Estimates for ideal, clean interfaces

P63/mmc Re (10-10) covered by Fm-3m LaS (100) was studied in ML-estimated r2SCAN+rVV10, where its interface separation energy equals 2.2 J/m^2.
Within ML-estimated r2SCAN+rVV10, Pm-3m BaNbO3 (110) covered by Fm-3m YP (100) is found to have an interface separation energy of 1.1 J/m^2.